| compound | space group | case | theory | electron effective mass [m_e] |
|---|---|---|---|---|
| SnPd3F8 | Cm | - | ML-r²SCAN | 4 |
| SrBVO5 | Pnnm | carriers: electrons | ML-HSE06 with spin-orbit coupling where it matters, over all directions | 4 |